Surrogate-model predictions for materials that may not exist.

Compound & Space group & Method & Interband contribution to ε$_{2}$ at 0.75 eV \\
\hline
Ag4 Al3 La2 & Fmmm, No. 69 & ML-r2SCAN & 43 \\
Al2 As1 Sc5 & I4/mcm, No. 140 & ML-r2SCAN & 42 \\
As1 C2 Ge1 Lu4 & P-6m2, No. 187 & ML-r2SCAN & 8 \\
Co3 Sc2 Sn1 & P6$_{3}$/mmc, No. 194 & ML-r2SCAN & 45 \\
Au9 Pd36 Y2 Zr1 & P4/mmm, No. 123 & ML-r2SCAN & 61 \\
Sc2Al4CuP3 & Fmm2 & ML-r2SCAN & 31 \\
Ba2SrGa & P4/mmm & ML-r2SCAN & 40 \\
Al2 Y3 Zr2 & C2/m, No. 12 & ML-r2SCAN & 43 \\
La1 Rh3 Sb2 & P6/mmm, No. 191 & ML-r2SCAN & 28 \\
Cu1 Pt1 Ta1 & Imm2, No. 44 & ML-r2SCAN & 22 \\
Pu1 Ru2 & P6$_{3}$/mmc, No. 194 & ML-r2SCAN & 78 \\
Al6 Au8 Sc1 & R-3, No. 148 & ML-r2SCAN & 55 \\
B4 Pd1 Ru3 & Cmcm, No. 63 & ML-r2SCAN & 24 \\
Cu2SiF & P4/mmm & ML-r2SCAN & 12 \\
Ga5 Pd1 Ta1 & P4/mmm, No. 123 & ML-r2SCAN & 51 \\
Na1 Ni1 P1 & P4/nmm, No. 129 & ML-r2SCAN & 15 \\
Na3 O1 Y1 & Pm-3m, No. 221 & ML-r2SCAN & 23 \\
Co8 Ni3 Pt1 Ti4 & P4mm, No. 99 & ML-r2SCAN & 43 \\
Al1 Li3 Pt4 & Im-3m, No. 229 & ML-r2SCAN & 26 \\
Ti6Ge5 & P-1 & ML-r2SCAN & 41 \\
Al3 B2 Ir5 Mg12 & R3, No. 146 & ML-r2SCAN & 35 \\
Co2 Mg4 Sr1 & P4$_{2}$/mnm, No. 136 & ML-r2SCAN & 45 \\
ordered Au$_{7}$In$_{0.5}$Al$_{0.5}$ & Imma, No. 74 & ML-r2SCAN & 44 \\
Fe1 Ni5 Si1 & P2$_{1}$/c, No. 14 & ML-r2SCAN & 57 \\
N2 Pt1 Sb6 Te3 & C2/m, No. 12 & ML-r2SCAN+rVV10 & 22 \\
Ga1 Ir1 Sc1 Ti1 & P4mm, No. 99 & ML-r2SCAN & 33 \\
F1 La2 N1 Ta1 & I-4m2, No. 119 & ML-r2SCAN & 22 \\
Hf6 N4 O2 Sc3 Ti3 & P-3m1, No. 164 & ML-r2SCAN & 33 \\
In3 Rh4 Y1 & R-3m, No. 166 & ML-r2SCAN & 31 \\
Ta6Cr5Al & Immm & ML-r2SCAN & 43 \\
Al1 Hf4 Mg3 & P4/mmm, No. 123 & ML-r2SCAN & 43 \\
Ga1 La3 & Pmmn, No. 59 & ML-r2SCAN & 56 \\